Approximate values: calculated results with some random noise added.

The predicted segregation energy relative to the bulk for Sb for Si in plane 2 (site 2, with 4 Si as neighbours) at a contact of amorphous Ti0.50Si0.50 on Si, sample 10, using approximate HSE06 + SOC, is -0.6 eV.
For In for Si in plane 4 (site 1, with 4 Si as neighbours) at a contact of amorphous Ti0.50Si0.50 on Si, sample 11, the approximate r2SCAN (VASP, relaxed) segregation energy relative to the bulk is -0.77 eV.
For sample 1 of the Si/amorphous Co0.50Si0.50 junction with Si replaced by As at site 2 of the film (neighbour shell of 4 Co and 2 Si), the segregation energy relative to the bulk expected from approximate r2SCAN (VASP, unrelaxed, k points: 2, spin: False) is about 0.1 eV.
The approximate r2SCAN (VASP, relaxed) value of the segregation energy relative to the bulk for sample 1 of the Si/amorphous Ti0.33Si0.67 junction with Si replaced by Al at site 3 of the film (neighbour shell of 5 Ti and 2 Si) is -1.3 eV.
For S for Si in plane 1 (site 2, with 1 Ti and 4 Si as neighbours) at a contact of amorphous Ti0.33Si0.67 on Si, sample 3, the segregation energy relative to the bulk at the approximate HSE06 + SOC level of theory is about -2.38 eV.
The table lists the approximate HSE06 + SOC segregation energy relative to the bulk for the Sb-for-Si substitution in layer 2 of a-Ti0.50Si0.50/Si interface sample 17 (site 3, NN: 1 Ti + 4 Si) as about -0.87 eV.
The approximate r2SCAN (VASP, relaxed) segregation energy relative to the bulk for As_Si at the a-Ti0.50(Si,Ge)0.50/Si0.5Ge0.5 contact (sample 15, plane 1, site 1, neighbours: 3 Ge, 1 Si) is about -0.87 eV.
With the approximate r2SCAN (VASP, relaxed, force limit: 0.01, spin orbit: False) functional, the segregation energy relative to the bulk for In_Si at the a-Ti0.62Si0.38/Si contact (plane 3, site 4, 4 Si neighbours, sample 1) works out to about -0.7 eV.
The approximate r2SCAN (VASP, relaxed, k points: 6) number for the segregation energy relative to the bulk of Se for Si in plane 5 (site 1, with 1 Ge and 3 Si as neighbours) at a contact of amorphous Ti0.33(Si,Ge)0.67 on Si0.5Ge0.5, sample 4 is about -0.22 eV.
In approximate r2SCAN (VASP, relaxed, k points: 4), the segregation energy relative to the bulk associated with P for Ge in plane 3 (site 4, with 2 Ge and 2 Si as neighbours) at a contact of amorphous Ti0.50(Si,Ge)0.50 on Si0.5Ge0.5, sample 1 is -0.35 eV.
Evaluating the segregation energy relative to the bulk for Ga_Si at the a-Ti0.50(Si,Ge)0.50/Si0.5Ge0.5 contact (sample 13, plane 1, site 1, neighbours: 2 Ge, 2 Si) with approximate r2SCAN (VASP, relaxed) gives about 0.03 eV.
We report the approximate r2SCAN (VASP, relaxed, k points: 4) segregation energy relative to the bulk for S for Si in plane 1 (site 1, with 2 Ge and 2 Si as neighbours) at a contact of amorphous Ti0.50(Si,Ge)0.50 on Si0.5Ge0.5, sample 11 as -1.30 eV.
Estimated segregation energy relative to the bulk for sample 4 of the Si/amorphous Y0.33Si0.67 junction with Si replaced by As at site 3 of the film (neighbour shell of 3 Y and 3 Si) (approximate r2SCAN (Ansatz, on VASP's structure)): about -1.38 eV.
The segregation energy relative to the bulk for substitutional Al on Ge site 4 of plane 4, with 2 Ge and 2 Si nearest neighbors, in sample 2 of an amorphous Ti0.62(Si,Ge)0.38 contact to Si0.5Ge0.5, according to approximate r2SCAN (Ansatz, on VASP's structure), is about -0.23 eV.
The entry for phosphorus replacing silicon at site 2, surrounded by 1 Ti, 2 Ge and 2 Si, in an amorphous Ti0.50(Si,Ge)0.50 film contacting Si0.5Ge0.5 (sample 15) records the approximate r2SCAN (VASP, unrelaxed, k points: 4) segregation energy relative to the bulk as about -0.40 eV.
The approximate r2SCAN (VASP, unrelaxed, spin orbit: False) segregation energy relative to the bulk for indium substituted for silicon at site 1 (next to 1 Ti and 4 Si) in atomic layer 1 of wide sample 9 of an amorphous Ti0.50Si0.50 contact on silicon is about -0.74 eV.
The approximate r2SCAN (VASP, relaxed) number for the segregation energy relative to the bulk of sample 1 of the Si/amorphous Ti0.50Si0.50 junction with Si replaced by B at site 4 of the film (neighbour shell of 7 Ti and 2 Si) is -1.15 eV.
